Surrogate-model predictions

According to surrogate r2SCAN+rVV10, the MnPt(110) (P4/mmm)/Bi$_{2}$Ru$_{2}$O$_{7}$(111) (Fd$\bar{3}$m) interface has a work of separation (WoS) of 2.5 J m⁻².
According to surrogate r2SCAN+rVV10, the PdCu$_{3}$(111) (Pm$\bar{3}$m)/Ta$_{5}$N$_{6}$(0001) (P6$_{3}$/mcm) interface has a work of separation (WoS) of 2.9 J m⁻².
According to surrogate r2SCAN+rVV10, I4/mmm MoSi2(101) on C2/m CuAl(11-2) has a work of separation (WoS) of 3 J m⁻².
According to surrogate r2SCAN+rVV10, the PaIr$_{3}$(100) (Pm$\bar{3}$m)/CaZn$_{2}$As$_{2}$(10$\bar{1}$1) (P$\bar{3}$m1) interface (remark: this method failed a lab check: work of separation) has a work of separation (WoS) of 2.5 J m⁻².
According to surrogate r2SCAN+rVV10, the TiTe$_{2}$(0001) (P$\bar{3}$m1)/SbI$_{3}$(0001) (R$\bar{3}$) interface (remark: this method failed a lab check: work of separation) has a work of separation (WoS) of 0.2 J m⁻².
At the surrogate r2SCAN+rVV10 level, C54-type TiSi$_{2}$(010) covered by Ir(001) (remark: this method has passed no lab check, and failed one on pairs that react) shows an interfacial cleavage energy of 5.2 J m⁻².
At the surrogate r2SCAN+rVV10 level, TaB(111) covered by Ta(110) (remark: this method has passed no lab check, and failed one on pairs that react) shows an interfacial cleavage energy of 5.2 J m⁻².
According to surrogate r2SCAN+rVV10, the Al(111) (Fm$\bar{3}$m)/MoO$_{2}$(010) (P2$_{1}$/c) interface has a work of separation (WoS) of 3 J m⁻².
According to surrogate r2SCAN+rVV10, the Na$_{2}$Te(111) (Fm$\bar{3}$m)/Si(111) (Fd$\bar{3}$m) interface has a work of separation (WoS) of 0.7 J m⁻².
According to surrogate r2SCAN+rVV10, I4/mcm Ni2B(101) on F-43m AlAs(111)A (remark: this method failed a lab check: work of separation) has a work of separation (WoS) of 2.3 J m⁻².
According to surrogate r2SCAN+rVV10, the YCu$_{5}$(0001) (P6/mmm)/Sb$_{2}$Te$_{2}$Se(0001) (R$\bar{3}$m) interface (remark: this method failed a lab check: work of separation) has a work of separation (WoS) of 1.2 J m⁻².
According to surrogate r2SCAN+rVV10, Ccce AuSn4(001) on Pm-3m VTc(100) has a work of separation (WoS) of 3.3 J m⁻².
According to surrogate r2SCAN+rVV10, the ScTaO$_{4}$(110) (P2/c)/MgNb$_{2}$O$_{6}$(110) (Pbcn) interface has a work of separation (WoS) of 1.4 J m⁻².
At the surrogate r2SCAN+rVV10 level, the WC(11$\bar{2}$0) (P$\bar{6}$m2)/NbP(001) (I4$_{1}$md) interface shows a work of separation (WoS) of 4.6 J m⁻².
At the surrogate r2SCAN+rVV10 level, the Cr$_{3}$Si(110) (Pm$\bar{3}$n)/IrO$_{2}$(100) (P4$_{2}$/mnm) interface shows a work of separation (WoS) of 6.4 J m⁻².
According to surrogate r2SCAN+rVV10, the La$_{2}$Zr$_{2}$O$_{7}$(110) (Fd$\bar{3}$m)/PbTi$_{3}$O$_{7}$(100) (P2$_{1}$/m) interface has a work of separation (WoS) of 1.4 J m⁻².
According to surrogate r2SCAN+rVV10, the Nb$_{3}$Si(100) (P4$_{2}$/n)/HfGe$_{2}$(010) (Cmcm) interface has a work of separation (WoS) of 3.6 J m⁻².
According to surrogate r2SCAN+rVV10, the Hf(10$\bar{1}$0) (P6$_{3}$/mmc)/MgWO$_{4}$(010) (P2/c) interface (remark: this method failed a lab check: work of separation) has a work of separation (WoS) of 2.2 J m⁻².
At the surrogate r2SCAN+rVV10 level, the CuAu(001) (P4/mmm)/MgAl$_{2}$O$_{4}$(100) (Fd$\bar{3}$m) interface (remark: this method failed a lab check: work of separation) shows a work of separation (WoS) of 1.6 J m⁻².
According to surrogate r2SCAN+rVV10, the LiTl(111) (Pm$\bar{3}$m)/Hf(0001) (P6$_{3}$/mmc) interface has a work of separation (WoS) of 2.2 J m⁻².
At the surrogate r2SCAN+rVV10 level, the Ag$_{3}$Sn(001) (Pmmn)/CaSb$_{2}$O$_{6}$(11$\bar{2}$0) (P$\bar{3}$1m) interface (remark: this method failed a lab check: work of separation) shows a work of separation (WoS) of 1.1 J m⁻².
At the surrogate r2SCAN+rVV10 level, the Mn$_{3}$Ga(001) (I4/mmm)/HfH$_{2}$(112) (I4/mmm) interface shows a work of separation (WoS) of 2.8 J m⁻².
According to surrogate r2SCAN+rVV10, the Cu(100) (Fm$\bar{3}$m)/Sr(10$\bar{1}$1) (P6$_{3}$/mmc) interface has a work of separation (WoS) of 1.9 J m⁻².
At the surrogate r2SCAN+rVV10 level, the MoN(10$\bar{1}$0) (P6$_{3}$mc)/Na(100) (Im$\bar{3}$m) interface shows a work of separation (WoS) of 1.1 J m⁻².
According to surrogate r2SCAN+rVV10, the PtCoO$_{2}$(0001) (R$\bar{3}$m)/RbCl(100) (Fm$\bar{3}$m) interface (remark: this method failed a lab check: work of separation) has a work of separation (WoS) of 0.9 J m⁻².
At the surrogate r2SCAN+rVV10 level, the FeCo(110) (Pm$\bar{3}$m)/ScGe$_{2}$(021) (Cmcm) interface shows a work of separation (WoS) of 3.1 J m⁻².
At the surrogate r2SCAN+rVV10 level, the MgAg(110) (Pm$\bar{3}$m)/NbN(10$\bar{1}$0) (P$\bar{6}$m2) interface shows a work of separation (WoS) of 1.9 J m⁻².
At the surrogate r2SCAN+rVV10 level, the FeAl$_{6}$(100) (Cmcm)/HfS$_{3}$(001) (P2$_{1}$/m) interface (remark: this method failed a lab check: work of separation) shows a work of separation (WoS) of 1.2 J m⁻².
At the surrogate r2SCAN+rVV10 level, CaTiO$_{3}$(100) covered by Ir(111) (remark: this method failed a lab check: a work of adhesion's change between two substrates) shows an interfacial cleavage energy of 1.1 J m⁻².
According to surrogate r2SCAN+rVV10, the Rh(110) (Fm$\bar{3}$m)/Y$_{3}$Ge$_{5}$(001) (Fdd2) interface has a work of separation (WoS) of 4.3 J m⁻².
At the surrogate r2SCAN+rVV10 level, the Nb$_{2}$C(100) (Pnma)/Cr(100) (Im$\bar{3}$m) interface shows a work of separation (WoS) of 3.4 J m⁻².
According to surrogate r2SCAN+rVV10, P4/nmm BiOBr(001) on Pna21 ZnCl2(100) has a work of separation (WoS) of 0.2 J m⁻².